However they are worded, all statements below give machine-learned estimates of the named method's results, not calculations or measurements. Some random noise has been added.

The estimated HSE06 functional places the neutral-state binding energy for GaAs (F-43m) containing one Ag atom in an interstitial position and the As vacancy as nearest neighbours at 2.6 eV.
The predicted pairing energy (isolated neutral defects minus neutral pair, positive if bound) for Hf on the Si sublattice in the first coordination shell of one Cr atom in place of a host Si atom in 4H-SiC, using estimated HSE06, is 0.4 eV.
In the estimated HSE06 description of the nearest-neighbour pair of the Ta_i defect and the Zr_W substitutional defect in bulk 2H-WS2 (remark: all defects neutral), the binding energy is about 2.1 eV.
Method: estimated HSE06; property: association energy (energy released on pairing, with all species neutral); structure: the Co_i defect next to vanadium substituting for Be in wurtzite BeO; value: about 1.5 eV.
For the Mo adatom immediately neighbouring Ba occupying one Mo site in monolayer MoSe2 (remark: all defects neutral), the estimated HSE06 binding energy is 2.51 eV.
Next is the first-neighbour pair formed by a single Zn adatom and the Si-on-Mo substitution in monolayer MoTe2 (remark: all defects neutral), where estimated HSE06 puts the defect-pair binding energy at about 2.4 eV.
For the neutral-pair binding energy (positive when the pair is more stable than its separate neutral parts) for a single B interstitial directly beside an interstitial O atom in rock-salt MgO, the estimated HSE06 value is 5.9 eV.
When an extra Cr atom between lattice sites and H substituting for As on neighbouring sites in GaAs (F-43m) is treated with estimated HSE06, the defect-pair binding energy (all species neutral, positive for attraction) is 1.9 eV.
With exchange and correlation described by estimated HSE06, the neutral binding energy (referenced to the two isolated neutral defects, positive if pairing is favoured) for the first-neighbour pair formed by one Mg atom in place of a host Si atom and a single Li interstitial in Si3N4 (P63/m) is 4.70 eV.
We consider the first-neighbour pair formed by W at a site normally held by B and the Cr interstitial in cubic BN, for which the estimated HSE06 neutral-pair binding energy (positive when the pair is more stable than its separate neutral parts) is about 0.7 eV.
According to estimated HSE06, the defect-defect binding energy for Sn substituting for Zn immediately neighbouring Co at an interstitial site in crystalline InGaZnO4, with Ga and Zn ordered in rows (remark: all defects neutral) equals -1.0 eV.
For a complex of the Nb_i defect and an interstitial Ti atom at nearest-neighbour separation in quartz-type GeO2, the estimated HSE06 pair stabilization energy (energy saved by combining two neutral defects into a neutral complex) is 0.4 eV.
Our estimated HSE06 estimate of the binding energy (neutral pair relative to its separate neutral parts, positive if bound) for Si occupying one Zn site with vanadium at a site normally held by Zn as its nearest neighbour in ZnTe (F-43m) is about 0.8 eV.
Within the estimated HSE06 approximation, the defect-pair binding energy for the Hf_Si substitutional defect adjacent to the Cl_i defect in Si2N2O (remark: all defects neutral) takes the value about 1.7 eV.
If estimated HSE06 is used for a pair of adjacent defects in bulk 2H-WSe2 comprising interstitial Ti and the Ga-on-W substitution, the resulting binding energy (neutral pair relative to its separate neutral parts, positive if bound) is 2.50 eV.
